Output of a DFT surrogate for real and hypothetical materials (not calculations):

With ML-DFT-r2SCAN, we obtain for Ca6Pb2NF in Fm-3m a ΔHf of -1.41 eV atom⁻¹.